Machine-learning estimates for real and hypothetical materials

GaBi₄S₇ in No. 8, (010) surface plane | ML-r²SCAN+rVV10 | work function: 4.38 eV
BaSiBr₂O₈ in No. 12, (112̄) surface plane, from the bulk band edges | ML-DFT-r2SCAN | ionization energy: 7.53 eV
HgCu₂SiTe₂Se₂ in No. 5, P-on-Si substitution | ML-DFT-HSE06 (remark: further charges may be stable) | transition level above valence band (+1/0): 0.80 eV
Ga₄CoFe₂Au in No. 123, (104) surface plane | ML-DFT-r2SCAN | work function: 4.68 eV
Ga₂In₆PtO₈ in No. 225, Ga antisite on the Pt site, in the growth regime where the defect forms most readily | ML-r²SCAN+rVV10 with HSE06 band edges (remark: further charges may be stable) | formation energy with Fermi level in mid gap: 2.99 eV
YNi3 on Ga2AsP(110) | ML-DFT-r2SCAN | interface energy: -0.34 J/m²
ScHf₃(111) (Pm3̄m)/tetragonal cesium azide (110) contact | ML-r²SCAN+rVV10 with HSE06 band edges (remark: this method failed a lab check) | electron barrier: 2.27 eV
Ni alloyed with K (T = 800 K) | ML-DFT-r2SCAN | free energy of segregation to grain boundaries: -1.98 eV